Machine-learning estimates, not calculations

C(100) [Fd-3m] on a SrMg2Sb2(10-11) [P-3m1] substrate by estimated r2SCAN+rVV10 -> work of separation 1.42 J/m²
Pnma PtGe(101) on Pm-3m TbMg(110) by estimated r2SCAN+rVV10 -> work of separation 3 J/m²
Sr2NI(0001) [R-3m] on a BiOI(001) [P4/nmm] substrate by estimated r2SCAN+rVV10 -> work of separation 0.15 J/m²
Pm-3m PdCu3(110) on I4/mmm Gd2BiO2(101) by estimated r2SCAN+rVV10 -> work of separation 1.76 J/m²
ThN(111) [Fm-3m] on a Nb3Pt(100) [Pm-3n] substrate by estimated r2SCAN+rVV10 -> work of separation 3.51 J/m²
BN(0001) [P63/mmc] on a Mg2Ge(111) [Fm-3m] substrate by estimated r2SCAN+rVV10 -> work of separation 0.35 J/m²
Ti2O(0001) [P-3m1] on a Nb3Sn(100) [Pm-3n] substrate by estimated r2SCAN+rVV10 -> work of separation 3.95 J/m²
YB6(111) [Pm-3m] on a Fe3Al(110) [Fm-3m] substrate by estimated r2SCAN+rVV10 -> work of separation 2.88 J/m²
Mo3B2(100) [P4/mbm] on a Zr2Ni(101) [I4/mcm] substrate by estimated r2SCAN+rVV10 -> work of separation 4.79 J/m²
Pm-3m ScAl3(110) on P63/mmc Ru(10-11) by estimated r2SCAN+rVV10 -> work of separation 4.35 J/m²
Fd-3m LuIr2(110) on Fm-3m NdSe(100) by estimated r2SCAN+rVV10 -> work of separation 2.6 J/m²
Fm-3m TbAs(100) on P4/nmm BaHI(001) by estimated r2SCAN+rVV10 (remark: this method failed a lab check: work of separation) -> work of separation 0.3 J/m²
Pm-3m YPd3(100) on P63/mmc LaSeF(10-10) by estimated r2SCAN+rVV10 (remark: this method failed a lab check: work of separation) -> work of separation 1.1 J/m²
HfW2(110) [Fd-3m] on a Sr3P2O8(01-12) [R-3m] substrate by estimated r2SCAN+rVV10 (remark: this method failed a lab check: work of separation) -> work of separation 1.75 J/m²
NdS(100) [Fm-3m] on a RbHoSe2(11-20) [R-3m] substrate by estimated r2SCAN+rVV10 (remark: this method failed a lab check: work of separation) -> work of separation 0.76 J/m²
TiAl-ended Ti3AlN(001) covered by Co(0001) by estimated r2SCAN+rVV10 (remark: this method has passed no lab check, and failed one on pairs that react) -> work of separation 3.74 J/m²
CdSe(111)A [F-43m] on a Cr2O3(0001) [R-3c] substrate by estimated r2SCAN+rVV10 -> work of separation 0.79 J/m²
Fm-3m Pb(100) on P4/mmm FePt(100) by estimated r2SCAN+rVV10 -> work of separation 2.33 J/m²
BaTe3(100) [P-421m] on an AgAuF4(112) [I4/mcm] substrate by estimated r2SCAN+rVV10 -> work of separation 1.05 J/m²
WB2(10-12) [P63/mmc] on a MgO(100) [Fm-3m] substrate by estimated r2SCAN+rVV10 (remark: this method failed a lab check: work of separation) -> work of separation 1.51 J/m²
RuGa2(001) [Fddd] on an InSe(0001) [R3m] substrate by estimated r2SCAN+rVV10 -> work of separation 0.67 J/m²
BaCu2O2(101) [I41/amd] on a TlInSe2(211) [I4/mcm] substrate by estimated r2SCAN+rVV10 -> work of separation 1 J/m²
P63/mmc Zr(10-10) on Pnnm CuSe2(010) by estimated r2SCAN+rVV10 -> work of separation 4.47 J/m²
LaAsTe(100) [Pnma] on a CdSe(10-10) [P63mc] substrate by estimated r2SCAN+rVV10 -> work of separation 0.79 J/m²